Note: every value here is a machine-learned estimate of the named method's result; none was calculated or measured. Some random noise has been added.

According to ML-estimated r2SCAN, the segregation energy (final minus initial energy as the dopant leaves the semiconductor interior for the best interface site) for interstitial O where YGa meets Si(111) (remark: an idealized interface) equals about -1.7 eV.
When a vacancy decorated with one Mg and two P on adjacent substitutional sites in germanium is treated with ML-estimated HSE06, the overall cluster binding energy (all species neutral, positive when more stable than the fully separated parts) is about 4.95 eV.
When Si3N4 containing P on the N sublattice and the Na_i defect as nearest neighbours is treated with ML-estimated HSE06, the pair stabilization energy (energy saved by combining two neutral defects into a neutral complex) is about 0.75 eV.
In the ML-estimated r2SCAN description of Fe(110)/rock salt-type NaCl(110) with a sheet density of 9.1e14 Si atoms per cm² between film and substrate (remark: not checked against measurements), the separation energy per unit area (after relaxation, impurity kept on the side that minimizes the energy) is 0.3 J/m2.
With exchange and correlation described by ML-estimated HSE06, the binding energy (drop in energy from two distant neutral defects to one neutral pair) for interstitial S directly beside an extra Al atom between lattice sites in germanium is 1.4 eV.
For the interstitial binding energy (relative to the existing neutral cluster and a distant neutral interstitial, positive if bound) for Cr at an interstitial site attached to a vacancy whose nearest neighbours include four Bi in germanium, the ML-estimated HSE06 value is 1.1 eV.
In ML-estimated r2SCAN, the bulk-to-interface segregation energy associated with the Cl_i defect at the interface of CaGe2 (CaSi2 type) on Si(111) (remark: an idealized interface) is -2.9 eV.
If you need the neutral complex binding energy for a pair of adjacent defects in monolayer MoSe2 comprising substitutional Te on the Se site and one Zn atom adsorbed on the sheet, ML-estimated HSE06 gives 0.8 eV.
At the ML-estimated HSE06 level, the total vacancy-dopant binding energy for the dopant-decorated vacancy SnSe2V in Si (remark: all defects neutral) is 6.2 eV.
If ML-estimated HSE06 is used for substitutional Si on the O site adjacent to the Hf interstitial in hexagonal La2O3 (remark: all defects neutral), the resulting defect-defect binding energy is 3.1 eV.
Applied to the nearest-neighbour configuration of a single As atom replacing Se and S on the Se sublattice in ZnSe, ML-estimated HSE06 gives the neutral complex binding energy as about 0.4 eV.
In ML-estimated r2SCAN+rVV10, the relaxed work of separation (cost per unit area of detaching the film, with the impurity on the more favourable face) associated with an interface holding N at 1.14 monolayer coverage between Bi(0001) and W-ended WC(0001) (tungsten carbide structure) (remark: this method has passed no lab check, and failed one on pairs that react) is 0.82 J/m².
Result for substitutional S in the interfacial region of Lu3Si5/Ge(110) (remark: an idealized interface), ML-estimated r2SCAN level, segregation energy: -2.4 eV.
For Al2O3 (C2/m) with one W atom in place of a host Al atom sitting right next to the Na interstitial (remark: all defects neutral), we find the ML-estimated HSE06 defect-pair binding energy to be 0.65 eV.
In the ML-estimated HSE06 description of the V_W defect immediately neighbouring Cd occupying one W site in monolayer WS2, the pairing energy (isolated neutral defects minus neutral pair, positive if bound) is about 0.66 eV.
